Q: What does ML-r2SCAN+U give for Zn2NiTa2O8 (C2/c) (remark: without LO-TO splitting)?
A: The highest zone-center phonon is 838 cm⁻¹.

Q: What does ML-r2SCAN+rVV10 give for diyttrium tritelluride (R3m, #160) (remark: without LO-TO splitting)?
A: The highest zone-center phonon is 186 cm⁻¹.